Properties predicted by machine learning for real and hypothetical materials (not calculations).

## TiGdNaO4 [Pbcm]
ML-r²SCAN+U results
vibrational free energy (298 K): 29 meV/atom

## Co3Nb4 [R-3m]
ML-r2SCAN results
volume: 14.8 Å³/atom

## CuRhZrS4 [P4122]
ML-r2SCAN results
largest clamped film e31f: 0.096 C/m²

## Ca3Si4 [Cmcm]
ML-r2SCAN results
elastic constant (C33): 116 GPa